# Values estimated by a neural network for possibly hypothetical materials (not calculations)

formula & symmetry & theory & predicted energy gap [eV] \\
\hline
triclinic Se$_{17}$H$_{13}$ClFSbO$_3$ & P$\bar{1}$ & ML-DFT-HSE06 & 2.04 \\